Crystal; Symmetry; Method; Cell volume per atom [Å3/atom]
BSe; P-3m1, No. 164; ML-HSE; 16.9